Properties predicted by machine learning:

ML-r²SCAN with HSE06 band edges run on ZnMg2S3 (space group Cc), Sc atom occupying a Mg lattice site (Sc_Mg) (remark: further charges may be stable) finished: (1+/0) defect level above the top of the valence band = 3.37 eV
ML-r²SCAN+rVV10 with HSE06 band edges run on TiN(001) deposited on baddeleyite-type ZrO2(111) finished: n-type SBH = 0.75 eV
ML-r²SCAN and HSE06 run on AuSeF (space group P2/m) finished: total (electronic + ionic) dielectric constant = 9.5
ML-r²SCAN+rVV10 run on glassy P17Pb10Sb15Te58 (remark: a learned potential made the glass) finished: formation energy relative to the pure elements = 0.03 eV/atom
ML-DFT-r2SCAN run on Sr5B4WO14 (space group Cmc21) (remark: without LO-TO splitting) finished: highest Γ-point phonon frequency = 1378 cm⁻¹
ML-DFT-HSE06 run on amorphous Al75La19Si6 oxide (remark: a learned potential made the glass) finished: predicted band gap (tail states included) = 5.35 eV
ML-r²SCAN+rVV10 with HSE06 band edges run on Pmmn RuB2(001) on Fd-3m C(100), fit 2 (remark: this method failed a lab check) finished: n-type SBH = 4.46 eV
ML-r²SCAN+rVV10 run on glassy SnO2-SrO-P2O5 (29.2 mol% SrO and 4.2 mol% P2O5, balance SnO2) (remark: a learned potential made the glass) finished: elastic modulus = 85 GPa